Estimates for ideal, clean interfaces

PtGe2(110)/Ti3Se4(10-10) stack by ML-predicted r²SCAN+rVV10 -> work of separation 1.4 J/m²
Pm-3n Nb3Sn(100) on Pm-3m PrCd(110) by ML-predicted r²SCAN+rVV10 -> work of separation 2.5 J/m²
Ti3Al(10-10)/MnAs(10-10) stack by ML-predicted r²SCAN+rVV10 -> work of separation 3 J/m²
Cmcm BaPd(010) on P21/m Ta2Se3(10-1) by ML-predicted r²SCAN+rVV10 -> work of separation 1 J/m²
ScGe2(010)/ThCl4(001) stack by ML-predicted r²SCAN+rVV10 (remark: this method failed a lab check: work of separation) -> work of separation 1 J/m²
PtIn2(111)/Cu3Al(100) stack by ML-predicted r²SCAN+rVV10 -> work of separation 1.9 J/m²
β-gallia-type Ga2O3(100)–Zr(0001) interface by ML-predicted r²SCAN+rVV10 (remark: this method failed a lab check: a work of adhesion's change between two substrates) -> work of separation 2.2 J/m²
SnO2(101)–Rh(001) interface by ML-predicted r²SCAN+rVV10 (remark: this method failed a lab check: a work of adhesion's change between two substrates) -> work of separation 2.4 J/m²